Machine-learning estimates, not calculations

compound & functional & remark & work of separation [J/m²] \\
\hline
Ti$_{6}$O(10$\bar{1}$0) on top of SiO$_{2}$(001) [P4$_{1}$2$_{1}$2] & surrogate r2SCAN+rVV10 & this method failed a lab check: work of separation & 3.64 \\
film of NbAu$_{2}$(10$\bar{1}$1) on barium nickelate (11$\bar{2}$0) & surrogate r2SCAN+rVV10 & this method failed a lab check: work of separation & 2.36 \\
Y$_{3}$Ge$_{5}$(001) on top of TmTl(110) & surrogate r2SCAN+rVV10 & - & 1.81 \\
FeB(210) on top of Ni$_{3}$Sn$_{4}$(001) & surrogate r2SCAN+rVV10 & - & 2.5 \\